Estimates for ideal, clean interfaces

V3Ge(110)/OsSi(110) junction; ML-predicted r2SCAN+rVV10 (remark: this method failed a lab check: work of separation); work of separation: 5.87 J/m²
Y2BiO2(103)/TaP(103) junction; ML-predicted r2SCAN+rVV10; work of separation: 1.18 J/m²
FeNi3(100)/hexagonal C(0001) junction; ML-predicted r2SCAN+rVV10; work of separation: 0.94 J/m²
Pnma FeB(110) on Fm-3m Pt(100); ML-predicted r2SCAN+rVV10; work of separation: 4.44 J/m²
TiIr3(111)/Fe3C(010) junction; ML-predicted r2SCAN+rVV10; work of separation: 5.2 J/m²
Cmcm TaB(010) on Fd-3m ZnAl2S4(100); ML-predicted r2SCAN+rVV10 (remark: this method failed a lab check: work of separation); work of separation: 2.72 J/m²
Na(110)/MnSb(10-11) junction; ML-predicted r2SCAN+rVV10; work of separation: 1.29 J/m²
Fd-3m YRh2(100) on P-6m2 MoC(10-11); ML-predicted r2SCAN+rVV10; work of separation: 3.58 J/m²